Estimates from a network trained on simulations (not calculations)

With ML-r2SCAN+U, we obtain for Ca16Cr15Se42(SSe6) in R-3c, No. 167 a lowest energy among non-FM spin configurations, referenced to FM of 1 meV per magnetic atom. Calculations on HfNbC2As2 in P4mm, No. 99 with ML-r2SCAN yield an interband imaginary permittivity ε″ at 5 eV of 13.7. Calculations on Au2NiSi3 in P-62m, No. 189 with ML-r2SCAN yield an interband imaginary permittivity ε″ at 0.75 eV of 32.5. With ML-r2SCAN, we obtain for NiZr5 in P-1, No. 2 a small-sphere absorption in water over the 400–700 nm range of 13.6 μm²/μm³. Calculations on Zn2InP in I-42d, No. 122 with ML-r2SCAN yield a hole density-of-states effective mass of 0.91 m_e. With ML-r2SCAN, we obtain for amorphous Co53Ta30W17 (remark: a learned potential made the glass) an avg. bond length of 2.702 Å. With ML-r2SCAN, we obtain for LiCa4B3N6 in Im-3m, No. 229 an E_bind of the hole polaron of 151 meV. Calculations on Pu4AsI5 in C2/m, No. 12 with ML-r2SCAN+U yield a crystallographic density Dx of 7.44 g/cc.